## AlVGeRu in C2/c, no. 15
ML-r2SCAN meta-GGA results
estimated band gap: 0.00 eV